Estimated by a model fitted to DFT

{"formula": "monoclinic ZrO2", "case": "carbon atom occupying a zirconium site next to niobium substituting for zirconium", "xc": "ML-HSE06", "remark": "shallow levels aren't counted", "thermodynamic charge transition level (+3/+2) from the valence band [eV]": 0.32}
{"formula": "HfO2", "sg": "Pca21", "case": "Be_Hf-Ti_Hf pair", "xc": "estimated HSE06", "remark": "shallow levels aren't counted", "(-2/-3) level measured from the valence band maximum [eV]": 4.16}
{"formula": "alpha-Al2O3", "sg": "R-3c", "case": "Hf on Al's site next to interstitial K", "xc": "ML-estimated HSE06", "remark": "shallow levels aren't counted", "location of ε(-1/-2) above the valence band edge [eV]": 7.75}
{"formula": "cubic Sc2O3", "case": "one Mn atom in place of a host Sc atom directly beside C on the Sc sublattice", "xc": "ML-estimated HSE06", "remark": "shallow levels aren't counted", "ε(+3/+2) − E_V [eV]": 0.81}
{"formula": "diamond cubic Si", "case": "Pd on the Si site next to a Cu interstitial", "xc": "ML-estimated HSE06", "remark": "shallow levels aren't counted", "location of ε(0/-1) above the valence band edge [eV]": 0.85}